Estimated by a model fitted to DFT

According to ML-r2SCAN+rVV10, cubic CoSi2(111) deposited on tetragonal Ga2Te5(101) (remark: this method failed a lab check: work of separation) has an ideal work of separation (W_sep) of 1.07 J m-2. At the ML-r2SCAN+rVV10 level, hexagonal VB2(10-12) deposited on cubic Ir(110) shows an ideal work of separation (W_sep) of 5.29 J m-2. At the ML-r2SCAN+rVV10 level, P-3m1 Nd2O2S(0001) on Pmn21 Ag3AsS4(010) shows an ideal work of separation (W_sep) of 0.63 J m-2. According to ML-r2SCAN+rVV10, rhombohedral BiFeO3(11-20) deposited on cubic ZnAl2O4(110) has an ideal work of separation (W_sep) of 3.18 J m-2. At the ML-r2SCAN+rVV10 level, orthorhombic Cr3C2(100) deposited on face-centered cubic Pd(110) shows an ideal work of separation (W_sep) of 4.68 J m-2. According to ML-r2SCAN+rVV10, hexagonal Re(0001) deposited on D8m W5Si3(110) has an ideal work of separation (W_sep) of 5.48 J m-2. At the ML-r2SCAN+rVV10 level, rhombohedral Pd20Te7(01-12) deposited on cubic KMgF3(100) (remark: this method failed a lab check: work of separation) shows an ideal work of separation (W_sep) of 0.45 J m-2. According to ML-r2SCAN+rVV10, chalcopyrite CuAlTe2(110) deposited on cubic GaSb(110) has an ideal work of separation (W_sep) of 1.13 J m-2. According to ML-r2SCAN+rVV10, cubic TiCoSb(110) deposited on cubic TlBr(100) has an ideal work of separation (W_sep) of 0.64 J m-2. At the ML-r2SCAN+rVV10 level, Nb(110)/Ta-terminated Ta2AlC(0001) (remark: this method has passed no lab check, and failed one on pairs that react) shows a separation work of 5.3 J m-2. At the ML-r2SCAN+rVV10 level, cubic Co2MnSi(110) deposited on cubic LiZn(100) shows an ideal work of separation (W_sep) of 2.36 J m-2. At the ML-r2SCAN+rVV10 level, orthorhombic TiGe2(111) deposited on orthorhombic Nb3B4(101) shows an ideal work of separation (W_sep) of 3.14 J m-2.